Learned estimates of DFT results for materials that may not exist (not calculations):

Mg2SnAs4 (Pnma) by ML-r²SCAN -> electronic contribution to the dielectric constant from r2SCAN 12
Ba2ThSe4 (Pbam), (100) surface, from the bulk band edges by ML-r2SCAN+rVV10 -> ionization energy 5.2 eV
La3Cd8Ge4 (I4/mmm) by ML-r²SCAN -> formation enthalpy -0.5 eV per atom
Sr3Pd2As3 (Cmcm) by ML-r²SCAN -> formation enthalpy -1.1 eV per atom